Surrogate-model predictions

P42/mnm TaO2(101) on Pnnm RuP2(001) | ML-r2SCAN+rVV10 (remark: this method failed a lab check: work of separation) | work of separation: 2.3 J/m²
RuAl(100)/OsP₂(010) interface | ML-r2SCAN+rVV10 (remark: this method failed a lab check: work of separation) | work of separation: 4.7 J/m²